Estimated by a model fitted to DFT

At the ML-predicted DFT-HSE06 level, a barium–lanthanum defect pair (Ba(Hf)–La(Hf)) in zircon-type hafnium silicate shows a binding energy E_b (positive means attraction) for (Ba(Hf)–La(Hf))^3- formed from Ba(Hf)^2- + La(Hf)^- of -0.55 eV.
According to ML-predicted DFT-HSE06, a fluorine–iron defect pair (F(i)–Fe(i)) in B4 zinc oxide has a binding energy E_b (positive means attraction) for neutral defects of 2.75 eV.
According to ML-DFT-HSE06, a beryllium–scandium defect pair (Be(Sn)–Sc(Sn)) in rutile tin dioxide (space group P42/mnm, no. 136) has a binding energy E_b (positive means attraction) for (Be(Sn)–Sc(Sn))^- formed from Be(Sn)^0 + Sc(Sn)^- of 0.85 eV.
According to ML-predicted DFT-HSE06, C on O's site next to Li on Al's site in α-Al2O3 (space group R-3c) has a binding energy E_b (positive means attraction) for (C(O)–Li(Al))^5+ formed from C(O)^6+ + Li(Al)^- of 4.95 eV.
According to estimated DFT-HSE06, a carbon–niobium defect pair (C(O)–Nb(In)) in c-indium oxide has a binding energy E_b (positive means attraction) for (C(O)–Nb(In))^6+ formed from C(O)^4+ + Nb(In)^2+ of -2.56 eV.
According to estimated DFT-HSE06, Al on Si's site next to interstitial Li in alpha-quartz SiO2 (space group P3221) has a binding energy E_b (positive means attraction) for (Al(Si)–Li(i))^2- formed from Al(Si)^- + Li(i)^- of -0.27 eV.
According to ML-predicted DFT-HSE06, a lithium–lithium defect pair (Li(Si)–Li(i)) in diamond cubic silicon (space group Fd-3m, no. 227) has a binding energy E_b (positive means attraction) for (Li(Si)–Li(i))^- formed from Li(Si)^- + Li(i)^+ + e⁻ of 1.01 eV.
At the ML-predicted DFT-HSE06 level, an iron–hafnium defect pair (Fe(Y)–Hf(Y)) in cubic yttrium oxide (space group Ia-3, no. 206) shows a binding energy E_b (positive means attraction) for (Fe(Y)–Hf(Y))^0 formed from Fe(Y)^- + Hf(Y)^+ of 0.44 eV.
At the ML-estimated DFT-HSE06 level, a tantalum–zirconium defect pair (Ta(Si)–Zr(Si)) in β-silicon nitride shows a binding energy E_b (positive means attraction) for neutral defects of 0.64 eV.
According to estimated DFT-HSE06, an arsenic–barium defect pair (As(N)–Ba(Ga)) in wurtzite gallium nitride (space group P63mc, no. 186) has a binding energy E_b (positive means attraction) for Fermi energy at the valence band edge of 1.38 eV.
According to surrogate DFT-HSE06, a nitrogen–titanium defect pair (N(C)–Ti(Si)) in beta-silicon carbide has a binding energy E_b (positive means attraction) for neutral defects of 0.44 eV.
According to ML-estimated DFT-HSE06, a copper–fluorine defect pair (Cu(i)–F(i)) in m-hafnium oxide has a binding energy E_b (positive means attraction) for (Cu(i)–F(i))^+ formed from Cu(i)^2+ + F(i)^- of 0.86 eV.
At the surrogate DFT-HSE06 level, an aluminum–zirconium defect pair (Al(Zr)–Zr(i)) in monoclinic zirconia (space group P21/c, no. 14) shows a binding energy E_b (positive means attraction) for (Al(Zr)–Zr(i))^2+ formed from Al(Zr)^- + Zr(i)^3+ of 1.78 eV.
According to estimated DFT-HSE06, a zirconium–copper defect pair (Zr(Ga)–Cu(i)) in beta-gallium oxide (space group C2/m, no. 12) has a binding energy E_b (positive means attraction) for (Zr(Ga)–Cu(i))^0 formed from Zr(Ga)^+ + Cu(i)^- of 0.88 eV.
At the ML-predicted DFT-HSE06 level, a carbon–sodium defect pair (C(Si)–Na(i)) in zinc-blende Si0.5Ge0.5 (an ordered alloy) shows a binding energy E_b (positive means attraction) for (C(Si)–Na(i))^- formed from C(Si)^0 + Na(i)^+ + 2 e⁻ of 0.03 eV.
At the ML-estimated DFT-HSE06 level, Hf on Zn's site next to interstitial vanadium (V, which isn't a vacancy) in InGaZnO4 (space group P2/m) (an ordered alloy) shows a binding energy E_b (positive means attraction) for Fermi energy at mid-gap of -1.45 eV.